# Approximate values from a learned model for known or invented materials (not simulated directly)

Formula & Space group & Method & Remark & Predicted minimum direct energy gap [eV] \\
\hline
hexagonal Al6B5In3O18 & P-6m2, hexagonal & ML-hybrid DFT (HSE06) & - & 4.00 \\
monoclinic BeF4Sn & P21/m, monoclinic & ML-r²SCAN+rVV10 & - & 4.94 \\
tetragonal K2NiO6Pu & P4/nmm, tetragonal & ML-r²SCAN+U & - & 0.45 \\
monoclinic KNa2OS3V & Cm, monoclinic & ML-DFT (r2SCAN) & - & 2.14 \\
Zn2TeRu2SeO12 & P42/mnm & ML-DFT (r2SCAN) & - & 0.57 \\
monoclinic Cl9Nb3Rb2 & C2/m, monoclinic & ML-hybrid DFT (HSE06) & - & 1.61 \\
triclinic C4H9ZnCl2Tb3O11 & P-1, triclinic & ML-hybrid DFT (HSE06) & 4f levels left out & 6.28 \\
monoclinic NdS3Y & P21/m, monoclinic & ML-DFT (r2SCAN) & 4f levels left out & 1.10 \\
monoclinic Mn6O11Pb & C2/m, monoclinic & ML-hybrid DFT (HSE06) & - & 1.34 \\
Hf2SiO6 & P42/mcm & ML-DFT (r2SCAN) & - & 4.63 \\
Fe2PoSe2 & Imm2 & ML-hybrid DFT (HSE06) & - & 1.48 \\
monoclinic F7Mn2Ni2O3P & P21/c, monoclinic & ML-r²SCAN+U & - & 3.39 \\
monoclinic KN7O2Si6 & C2/m, monoclinic & ML-r²SCAN+rVV10 & - & 4.76 \\
triclinic C32H32Nb2O2 & P-1, triclinic & ML-r²SCAN+rVV10 & - & 1.94 \\
orthorhombic CsN3Si2 & Cmc21, orthorhombic & ML-hybrid DFT (HSE06) & - & 4.75 \\
orthorhombic AsLaNa2Se & Pbcm, orthorhombic & ML-r²SCAN+rVV10 & - & 1.26 \\
monoclinic Bi4O17Si6Sm2 & C2/m, monoclinic & ML-hybrid DFT (HSE06) & 4f levels left out & 1.55 \\
hexagonal BiNaSr & P-62m, hexagonal & ML-r²SCAN+rVV10 & - & 0.68 \\
triclinic C6CoK3N6 & P-1, triclinic & ML-hybrid DFT (HSE06) & - & 6.69 \\
cubic gadolinium trifluoride & Fm-3m, cubic & ML-hybrid DFT (HSE06) & - & 8.99 \\
trigonal O3ScSn & P-31m, trigonal & ML-hybrid DFT (HSE06) & - & 3.63 \\
orthorhombic Be6PdTe8Ti & Pmm2, orthorhombic & ML-hybrid DFT (HSE06) & - & 1.21 \\
monoclinic Cs3NiO4 & P21/c, monoclinic & ML-r²SCAN+U & - & 1.51 \\
trigonal Cu3P2S8 & P-3m1, trigonal & ML-r²SCAN+rVV10 & - & 0.38 \\
monoclinic Al3RbSe5 & P21/c, monoclinic & ML-hybrid DFT (HSE06) & - & 3.69 \\
orthorhombic Br3CsRb2 & Immm, orthorhombic & ML-r²SCAN+rVV10 & - & 4.87 \\
rhombohedral O3Rb3SeV & R3c, rhombohedral & ML-hybrid DFT (HSE06) & - & 4.15 \\
monoclinic Ge2O5Sr & C2/c, monoclinic & ML-r²SCANh & - & 4.25 \\
rhombohedral As2O6S2Sr & R-3m, rhombohedral & ML-DFT (r2SCAN) & - & 4.03 \\
triclinic BiO8P2Sr & P-1, triclinic & ML-r²SCAN+U & - & 0.59 \\
triclinic K13Na13P4H5C18N5 & P-1, triclinic & ML-r²SCAN+rVV10 & - & 1.37 \\
KAg2VSe3S & P1 & ML-DFT (r2SCAN) & - & 0.75 \\